Surrogate-model predictions

formula & space group & system & theory & remark & +3/+2 charge-state transition energy above the VBM [eV] \\
\hline
polar orthorhombic HfO2 & Pca21 & Be on Hf's site next to W on Hf's site & ML-HSE06 & shallow levels aren't counted & 0.58 \\